# Approximate values from a learned model (not first-principles results)

Calculations on Ir(111) on AlN(11−20) (wurtzite structure) with ML-r2SCAN+rVV10 with HSE06 band edges yield a Schottky barrier to the conduction band of 3.34 eV.
With ML-r2SCAN+rVV10 with HSE06 band edges, we obtain for Ce(111) in contact with SrHfO$_3$(001) (orthorhombic perovskite type) a Schottky barrier to the conduction band of 1.04 eV.
With ML-r2SCAN+rVV10 with HSE06 band edges, we obtain for La(001) on TiO2(101) (anatase structure) a Schottky barrier to the conduction band of 0.02 eV.
With ML-r2SCAN+rVV10 with HSE06 band edges, we obtain for Al(111) on SiO2(111) (α-cristobalite structure) a Schottky barrier to the conduction band of 4.07 eV.
Calculations on Ru(0001) on LaAlO3(10−10) (rhombohedral perovskite structure) with ML-r2SCAN+rVV10 with HSE06 band edges yield a Schottky barrier to the conduction band of 2.08 eV.
Calculations on Pb(111) in contact with YAlO$_3$(100) (orthorhombic perovskite type) with ML-r2SCAN+rVV10 with HSE06 band edges yield a Schottky barrier to the conduction band of 3.14 eV.
Calculations on Co(0001) in contact with BaF$_2$(110) (fluorite type) with ML-r2SCAN+rVV10 with HSE06 band edges yield a Schottky barrier to the conduction band of 3.56 eV.
Calculations on Ag(001) on CaWO4(001) (scheelite structure) with ML-r2SCAN+rVV10 with HSE06 band edges yield a Schottky barrier to the conduction band of 0.98 eV.
With ML-r2SCAN+rVV10 with HSE06 band edges, we obtain for Rh(001) in contact with CaTiO$_3$(001) (orthorhombic perovskite type) a Schottky barrier to the conduction band of 0.55 eV.
Calculations on Fe(110) in contact with MgTiO$_3$(0001) (ilmenite type) with ML-r2SCAN+rVV10 with HSE06 band edges yield a Schottky barrier to the conduction band of 1.05 eV.
Calculations on Ag(111) on ZrO2-ended BaZrO3(001) (cubic perovskite structure) with ML-r2SCAN+rVV10 with HSE06 band edges yield a Schottky barrier to the conduction band of 1.83 eV.
With ML-r2SCAN+rVV10 with HSE06 band edges, we obtain for Au(001) in contact with MgWO$_4$(010) (wolframite type) a Schottky barrier to the conduction band of 1.54 eV.